ML estimates (not calculations):

tetragonal ordered Mg0.5Cd0.5SiP2 [I-4], indium substitutional on cadmium, under the most favorable growth conditions for the defect
functional: ML-r2SCAN with HSE06 band edges
remark: further charges may be stable
formation energy with Fermi level in mid gap: -0.15 eV

hexagonal CsCdBr3 [P6_3/mmc], calcium substitutional on cesium
functional: ML-r2SCAN+rVV10 with HSE06 band edges
remark: further charges may be stable
transition level above valence band (+1/0): 3.04 eV

chalcopyrite BeGeAs2, manganese substitutional on germanium
functional: ML-hybrid DFT (HSE06)
remark: further charges may be stable
transition level above valence band (0/-1): 0.20 eV

HfO2/largely disordered ZrTa interface
functional: ML-DFT (r2SCAN)
remark: a learned potential made the glass; this method failed a lab check
effective work function: 3.59 eV